Please note that all values here are machine-learned estimates of the indicated method's results, not actual calculations or measurements. Some random noise has been added.

ML-predicted HSE06 binding energy (neutral pair from neutral constituents, energy released on pairing) for Au substituting for Ga next to S in an interstitial position (Au(Ga)–S(i)) in beta-Ga2O3: 2.00 eV.
Going by ML-predicted HSE06, the binding energy (positive if they attract) (between neutral defects) for an Au–C defect pair (Au<sub>i</sub>–C<sub>In</sub>) in bixbyite In<sub>2</sub>O<sub>3</sub> should be about 1.8 eV.
For ruthenium at the molybdenum position adjacent to lanthanum at the molybdenum position in 2H-molybdenum disulfide (P6_3/mmc), the ML-predicted HSE06 binding energy of the complex (positive = bound) for neutral defects is 0.9 eV.
When H on O's site next to Re on Si's site in HfSiO4 (I41/amd) is treated with ML-predicted HSE06, the binding energy (positive if they attract) (between neutral defects) is 1.0 eV.
Note on S replacing O neighboring As replacing Be in bromellite (beryllia): association energy for neutral defects (> 0 is attractive) with ML-predicted HSE06 is 1.1 eV.
